These calculated values have been blurred a little, so none is exact

monoclinic HfO2 in P21/c, Ti on Hf's site next to interstitial O; approximate HSE06 hybrid DFT; transition level ε(+/0) measured from the VBM 1.48 eV